Compound  Functional  Remark  Effective work function [eV]
W₃Ir/amorphous HfO₂ interface, with 7 interfacial O atoms per nm²  ML-r²SCAN  a learned potential made the glass; this method failed a lab check  4.70
W₃Co/amorphous SiO₂ interface  ML-r²SCAN  a learned potential made the glass; this method failed a lab check  4.22
Pb₃Ba/amorphous ZrO₂ interface, with 7 interfacial O atoms per nm²  ML-r²SCAN  a learned potential made the glass; this method failed a lab check  4.36
crystalline Y₃BiN₄/amorphous HfO₂ interface, with 2 interfacial O atoms per nm²  ML-r²SCAN  a learned potential made the glass; this method failed a lab check  4.03
Pt₃Sr/amorphous SiO₂ interface  ML-r²SCAN  a learned potential made the glass; this method failed a lab check  3.29
Ru₃W/amorphous HfSiO₄ interface  ML-r²SCAN  a learned potential made the glass; this method failed a lab check  4.51
Sr₃Ti/amorphous HfSiO₄ interface  ML-r²SCAN  a learned potential made the glass; this method failed a lab check  3.65
Mn3Pt on amorphous ZrO2  ML-r²SCAN  a learned potential made the glass; this method failed a lab check  4.40